Predictions of a model fitted to DFT for known or invented materials (not first-principles results)

At the ML-DFT-r2SCAN level, the (100) surface of MgZr6S8 in Pn-3m shows a surface energy γ of 0.55 J/m2.